Q: What does ML-DFT (r2SCAN) give for amorphous Ga0.62Mg0.24B0.14 alloy (remark: a learned potential made the glass)?
A: The density ρ is 4.66 g/cc.

Task: estimate the ML-r2SCAN+rVV10 result for a-La0.5Hf0.28Ge0.22O1.75 (remark: a learned potential made the glass).
Answer: density ρ 6.70 g/cc

Q: What does ML-r2SCAN+rVV10 give for a-Ta0.79Ge0.13Ti0.08O2.4 (remark: a learned potential made the glass)?
A: The density ρ is 6.84 g/cc.

Task: estimate the ML-r2SCAN+rVV10 result for a-Te0.33S0.3Ge0.2Ga0.17 (remark: a learned potential made the glass).
Answer: density ρ 4.53 g/cc